# Neural-network predictions for materials that may not exist (not first-principles results)

| Compound | Symmetry | System | Method | Remark | Result |
|---|---|---|---|---|---|
| Co4 K3 Na1 O12 Pt2 | I-4 | - | ML-HSE06 with spin-orbit coupling | - | estimated band gap 2.50 eV |
| Fe1 S6 Ta2 | Cmcm | neutral missing Fe atom (VFe), iron chemical potential at its upper limit | ML-r²SCAN+rVV10 | - | formation energy 2.52 eV |
| amorphous As3Ge5Sb8S84 | - | - | ML-HSE06 | a learned potential made the glass | estimated gap without tail states 2.70 eV |
| Ra8AsPAt8 | R-3 | - | ML-r²SCAN+rVV10 | - | estimated band gap 1.33 eV |
| C3 Mo2 Tc2(10-12) | P63/mmc | - | ML-r2SCAN | - | work function 4.68 eV |
| Br8 Cs1 K1 Tl2 | C2/m | - | ML-r²SCAN+U+rVV10 | - | estimated band gap 2.17 eV |
| Al2 S2 Te1 | P21/c | - | ML-r²SCAN and r²SCAN+rVV10 | - | electronic permittivity 5.27 |
| Ti3Sn7O20 | Cmmm | Sb on Sn's site | ML-r²SCAN with HSE06 band edges | further charges may be stable | transition level above valence band (+1/0) 3.09 eV |
| Y3ZrSb2 | Ibam | Zr and Y on each other's sites, charge: 0 | ML-r²SCAN+rVV10 | - | energy to exchange two nearby atoms 0.42 eV |
| ScAl | P213 | Al and Sc on each other's sites, charge: 0 | ML-r2SCAN | - | energy to exchange two nearby atoms 1.75 eV |
| As1 Ga2 Sb1(100) | Pna21 | - | ML-r²SCAN+rVV10 | - | ionization energy 4.91 eV |
| Al1 Cu1 In1 Sr1 | P422 | - | ML-r²SCAN+rVV10 | - | formation energy -0.30 eV/atom |